A fitted model's guesses for real and hypothetical materials

ML-DFT (r2SCAN) predicts that orthorhombic Ca$_6$NiAu$_5$ in Cmmm, no. 65 has a reflectance at 650 nm of 63.0 %.
ML-r2SCAN+U shifted to the HSE06 gap gives monoclinic Na$_3$Ca$_2$MoO$_6$ in C2/m, no. 12 a predicted absorption onset relative to the band gap of 0.187 eV.